# ML estimates for real and hypothetical materials (not simulated directly)

Calculations on CuAuS3 (P21/c, no. 14) with ML-r2SCAN shifted to the HSE06 gap yield a photon energy at which the direct absorption coefficient reaches 1 μm⁻¹ of 1.6 eV.